Rough figures, taken from calculations and perturbed at random

4H-SiC [P63mc], complex of Ge substituting for Si and a single Ge atom replacing Si at nearest-neighbour separation / approximate HSE06 / binding energy of the neutral pair 0.22 eV
wurtzite GaN, B_Ga-Cd_Ga pair / approximate HSE06 / binding energy of the complex formed via B_Ga(0) + Cd_Ga(0) → B_Ga–Cd_Ga(0) 0.22 eV